crystal & symmetry & functional & estimated band gap [eV] \\
\hline
Rb2Si4O9 & P63/m & an ML model of an optimally tuned hybrid with spin-orbit coupling & 8.6 \\
ZnLaCuGaO5 & Cm & ML-DFT-HSE06 & 2.9 \\
BeGeTe$_2$ & I-42d & ML-DFT-HSE06 & 0.7 \\
Al$_{10}$Hf$_2$O$_{19}$ & Pm & ML-DFT-HSE06 & 5.4 \\